Formula & Symmetry & Theory & Unscreened Drude ħω_p [eV] \\
\hline
Ni3LiOs & C2/c, monoclinic & ML-DFT (r2SCAN) & 3.20 \\
MoPdPt & Imm2 & ML-DFT (r2SCAN) & 5.77 \\
Sr2ThN2 & R-3m & ML-r2SCAN+rVV10 & 3.01 \\
CuNb2B2 & Cmmm, orthorhombic & ML-DFT (r2SCAN) & 4.38 \\
IrNi2CuSm & Pmmn, orthorhombic & ML-DFT (r2SCAN) & 3.19 \\
Cu3Sn4I & R-3m & ML-r2SCAN+rVV10 & 4.53 \\
Au4Rh4Pt8CuCo & C2/m, monoclinic & ML-DFT (r2SCAN) & 4.48 \\
Si3Ge2Te6 & R-3m, rhombohedral & ML-r2SCAN+rVV10 & 2.79 \\
Sc4InCu3 & R-3m & ML-DFT (r2SCAN) & 4.21 \\
Ga4Rh4Ca3 & P4/nmm, tetragonal & ML-DFT (r2SCAN) & 3.08 \\
F2HfPd3 & Cmmm & ML-DFT (r2SCAN) & 3.18 \\
GaRh2 & P63/mmc, hexagonal & ML-DFT (r2SCAN) & 5.01 \\